Machine-learning estimates, not calculations

We ran estimated hybrid DFT (HSE06) on a pair made of a zirconium substitutional on gallium and a silicon substitutional on gallium in zinc blende gallium antimonide (space group F-43m) and found that its binding energy of the complex (positive if bound) for Si_Ga^{•} + Zr_Ga^{•} + 2 e⁻ ⇌ (Si_Ga–Zr_Ga)^{×} is -0.11 eV.
We ran ML-estimated hybrid DFT (HSE06) on a pair made of a tellurium substitutional on nitrogen and a lithium substitutional on gallium in wurtzite gallium nitride (space group P63mc) and found that its binding energy of the complex (positive if bound) for Fermi energy at mid-gap is 2.09 eV.
When a pair made of a selenium substitutional on oxygen and a carbon substitutional on oxygen in zircon-type hafnium silicate is calculated with surrogate hybrid DFT (HSE06), the binding energy of the complex (positive if bound) for C_O^{••} + Se_O^{×} ⇌ (C_O–Se_O)^{••} is 2 eV.
We ran ML-predicted hybrid DFT (HSE06) on a pair made of a titanium substitutional on indium and an iodine substitutional on phosphorus in zinc blende indium phosphide (space group F-43m) and found that its binding energy of the complex (positive if bound) for I_P^{×} + Ti_In^{×} ⇌ (I_P–Ti_In)^{×} is 0.48 eV.
When a pair made of a titanium substitutional on aluminum and a sulfur substitutional on arsenic in B3 aluminum arsenide is calculated with estimated hybrid DFT (HSE06), the binding energy of the complex (positive if bound) for Fermi energy at the conduction band edge is 0.92 eV.
We ran ML-estimated hybrid DFT (HSE06) on Mg on Ga's site next to Ta on Ga's site in zinc-blende GaP (space group F-43m) and found that its binding energy of the complex (positive if bound) for Mg_Ga′ + Ta_Ga^{•} ⇌ (Mg_Ga–Ta_Ga)^{×} is 0.43 eV.
We ran surrogate hybrid DFT (HSE06) on N on O's site next to a vacancy of Hf in HfO2 (space group Pca21) and found that its binding energy of the complex (positive if bound) for neutral defects is 4.45 eV.
When a pair made of a magnesium substitutional on germanium and an iron substitutional on germanium in α-quartz germanium dioxide is calculated with ML-hybrid DFT (HSE06), the binding energy of the complex (positive if bound) for Fe_Ge^{•} + Mg_Ge^{•} ⇌ (Fe_Ge–Mg_Ge)^{••} is 0.96 eV.
We ran surrogate hybrid DFT (HSE06) on B on Zr's site next to interstitial F in monoclinic ZrO2 (space group P21/c) and found that its binding energy of the complex (positive if bound) for B_Zr^{×} + F_i^{×} ⇌ (B_Zr–F_i)^{×} is 1.73 eV.
We ran estimated hybrid DFT (HSE06) on a pair made of an oxygen self-interstitial and a copper substitutional on yttrium in cubic yttrium oxide and found that its binding energy of the complex (positive if bound) for Cu_Y′ + O_i′′ ⇌ (Cu_Y–O_i)′′′ is -0.03 eV.
When a pair made of a carbon substitutional on oxygen and a silver substitutional on tin in cassiterite (tin dioxide) is calculated with estimated hybrid DFT (HSE06), the binding energy of the complex (positive if bound) for Ag_Sn′ + C_O^{••••} ⇌ (Ag_Sn–C_O)^{•••} is 5.67 eV.
We ran estimated hybrid DFT (HSE06) on a pair made of a silicon substitutional on molybdenum and a lithium substitutional on molybdenum in 2H-molybdenum disulfide and found that its binding energy of the complex (positive if bound) for Li_Mo′′ + Si_Mo′ ⇌ (Li_Mo–Si_Mo)′′′ is 0.29 eV.